ML estimates for real and hypothetical materials (not calculations)

When Nb(110)/RuO2(100) (rutile type) is calculated with ML-r²SCAN+rVV10 (remark: this method failed a lab check), the ideal work of separation is 5.4 J/m².
We ran ML-HSE06 on a titanium dopant on a silicon site in silicon carbide [P63mc] (remark: further charges may be stable) and found that its charge-state transition level (0/-) referenced to the VBM is 3.0 eV.
When LaCo5Sb2 [R-3m] is calculated with ML-r²SCAN, the predicted bandgap energy is 0.0 eV.
We ran ML-r²SCAN on Pt5Cu2Ga [Pbam] and found that its formation energy from the elements is -0.3 eV/atom.
When Te as a dilute alloying solute in gallium [P63/mmc] is calculated with ML-r²SCAN, the heat of solution with respect to the pure elemental solute is 0.9 eV.
We ran ML-r²SCAN with HSE06 band edges on the lutetium self-interstitial in NaLuAs2O7 [C2] (remark: further charges may be stable) and found that its charge-state transition level (+/0) referenced to the VBM is 4.5 eV.
When a neutral oxygen-site vacancy in Sr2ScAsO6 [Fm-3m] (under oxygen-rich conditions) is calculated with ML-r²SCAN, the energy of formation is 4.5 eV.
We ran ML-r²SCAN+rVV10 with HSE06 band edges on P63/mmc AlTi4N3(0001) on F-43m GaSb(111)A, fit 2 (remark: this method failed a lab check) and found that its n-type Schottky barrier height is 0.4 eV.
When a (001) slab of Sr3Ca2Si2N6 [C2/c] (from the bulk band edges) is calculated with ML-HSE06, the E_vac − E_VBM is 2.5 eV.
We ran an ML model of the study of a defect (r²SCAN, against HSE06's band edges) on a nitrogen dopant on an oxygen site in ordered Sr1.75Ca0.25SiO4 [Fd-3m] (remark: further charges may be stable) and found that its E_f(defect) at EF = (EV + EC)/2 for the most favorable chemical potentials is 1.4 eV.
We ran ML-r²SCAN+rVV10 on Sr6Ca2ZnMo3O18 [P1] (temperature: 300) and found that its average lattice thermal conductivity κL at room temperature without isotope scattering (Boltzmann transport equation, r2SCAN) is 1.4 W/(m K).
We ran ML-r²SCAN+rVV10 on Ag7CuZn16Ga8S32 [I-42m] (at 300 K) and found that its lattice thermal conductivity κl in the absence of isotopic disorder is 2.9 W/(m K).